Y<sub>2</sub>Si (Cmcm); ML-r²SCAN; shear modulus 38.6 GPa
C<sub>3</sub>H<sub>12</sub>Ga<sub>2</sub>N<sub>2</sub>Te<sub>7</sub> (P2<sub>1</sub>); ML-r²SCAN+rVV10; shear modulus 7.7 GPa